These calculated values have been blurred a little, so none is exact.

With the approximate r²SCAN (VASP, relaxed) functional, the ΔE_seg (bulk reference) for Si-site B at the junction of amorphous Ti0.50(Si,Ge)0.50 with Si0.5Ge0.5 (sample no. 2, layer 4, site no. 2, local environment: 3 Ge, 1 Si) works out to -0.43 eV.
The approximate r²SCAN with HSE06 band edges value of the p-type barrier height for a film of LaIr5 on Ge(001) (remark: this method failed its lab check) is about 0.19 eV.
With approximate DFT-HSE06, the E_bind (energy cost of separating the pair) for Fermi level at the conduction band minimum for a Ga_Al-Ga_Al pair in theta-aluminum oxide (remark: some electrons of Ga_Al–Ga_Al(-2) may be the host's own; the host may rearrange around Ga_Al–Ga_Al(-2)) is about -0.1 eV.
The ΔE_seg (bulk reference) that approximate HSE06 with spin–orbit coupling assigns to Si-site P at the junction of amorphous Ti0.50(Si,Ge)0.50 with Si0.5Ge0.5 (sample no. 15, layer 1, site no. 1, local environment: 3 Ge, 1 Si) is -0.80 eV.
In this work, the conduction-band edge of β-Al0.25Ga1.75O3 above that of β-AlGaO3 for the β-AlGaO3/β-(Al0.125Ga0.875)2O3 interface on β-Al0.25Ga1.75O3(001) at the approximate dielectric-dependent hybrid with spin–orbit coupling level is about -0.99 eV.
The approximate DFT-r2SCAN number for the E_m (3D, upper bound) of B migration by the interstitial mechanism in Si2N2O (Cmc21, orthorhombic, charge -1) is about 3.68 eV.
For a Si_Hf-S_O pair in baddeleyite-type hafnia (remark: S_O–Si_Hf(+4) has rearranged away from the named sites; a level of S_O–Si_Hf may be missing), we find the approximate DFT-HSE06 metastable (4+/3+) level relative to the valence band maximum to be 3.99 eV.
With exchange and correlation described by approximate PBE0, the metastable (0/1-) level relative to the valence band maximum for a Mg_Hf-C_O pair in baddeleyite-type hafnia is 4.3 eV.
System: a H_i-V_Si pair in orthorhombic Si2N2O (disilicon dinitride oxide) (Cmc21) (remark: the host may rearrange around v_Si–H_i(0); the host may rearrange around v_Si–H_i(-1); v_Si–H_i(0) may not be converged); functional: approximate DFT-HSE06; metastable (0/1-) level relative to the valence band maximum: 2.28 eV.
We consider 1L-PtSTe/1L-Mo0.5W0.5Se2 (remark: this method failed a lab check: barrier for holes), for which the approximate r²SCAN+rVV10 with HSE06 band edges valence-band edge of Mo0.5W0.5Se2 above that of PtSTe is about -0.59 eV.
Result for Cl_i at the Ge/Si(110) heterointerface (0.8×10¹⁴ atoms/cm²) (remark: another sort of site lies lower), approximate DFT-r2SCAN level, interface segregation energy E_seg with respect to bulk Si: about -0.26 eV.
The short answer is that the approximate DFT-r2SCAN upper limit on E_mig for (1 0 0) in-plane diffusion for diffusion of the Al_Hf-V_Hf complex in monoclinic hafnia (5- charge state) (remark: The guest and the vacancy have formal charges of one sign, so they may repel, and be kept together only by the definition) is 2.76 eV.
Approximate DFT-HSE06 predicts the E_bind (energy cost of separating the pair) for (In_Sn-V_O) (q = +1) from In_Sn (q = -1) + V_O (q = +2) for a V_O-In_Sn pair in rutile stannic oxide to be about 1.60 eV.
The approximate DFT-HSE06 number for the E_m (3D) of Zn migration by the interstitial mechanism in AlAs (F-43m, zinc-blende, charge +2) is 0.04 eV.
What does approximate DFT-r2SCAN give for the peak energy of the highest guest-atom jump of diffusion of the Ta_Ni-V_Ni complex in fcc nickel? about 0.37 eV.
If you need the valence-band edge of In0.5Ga0.5P above that of GaAs for the In0.5Ga0.5P/GaAs(001) interface, approximate DFT-HSE06 gives about -0.35 eV.
The valence-band edge of B6P above that of ZrO2 that approximate r²SCAN+rVV10 with HSE06 band edges assigns to R-3m B6P(01-12) grown on Pca21 ZrO2(210) is 2.1 eV.
With approximate HSE06 with spin–orbit coupling, the conduction-band edge of InP0.625Sb0.375 above that of InAs0.125P0.4375Sb0.4375 for the InAs0.125P0.4375Sb0.4375/InPSb (37.5% Sb) interface on GaSb(001) is 0.11 eV.
